Machine-learning estimates, not calculations

cubic AlAs(110) covered by B2 HoMg(100) by surrogate r2SCAN+rVV10 (remark: this method failed a lab check: work of separation) → interface separation energy 2.2 J m⁻²
α-MoGe2(001) covered by tetragonal TiH2(112) by surrogate r2SCAN+rVV10 → interface separation energy 2.5 J m⁻²